In3Nb2Si4 in No. 64, neutral indium vacancy, in the indium-rich limit | ML-r2SCAN meta-GGA | E_form: 0.38 eV
ordered Na0.5Li0.5O in No. 58 | ML-r2SCAN meta-GGA | rigidity modulus: 38.4 GPa
melt-quenched amorphous Sb30Te24Se42S4 | ML-r²SCAN+rVV10 (remark: a learned potential made the glass) | energy of formation from the elements: -0.08 eV atom⁻¹
In impurity in Al at T = 800 K | ML-r2SCAN meta-GGA | free energy change per solute atom on segregation from the bulk to grain boundaries: -0.50 eV
amorphous Sr47Si40Y13 oxide | an ML model of a learned potential | specific mass: 3.87 g/cm3
CoIn2Zn7Ti3Mg4 in No. 123 | ML-r2SCAN meta-GGA | estimated E_g: 0.00 eV
C2H2KN9 in P63mc | ML-r²SCAN+rVV10 | rigidity modulus: 8.0 GPa
N-terminated diamond(100)/PtAl2 interface | ML-r2SCAN meta-GGA | interface energy per unit area: 2.49 J/m2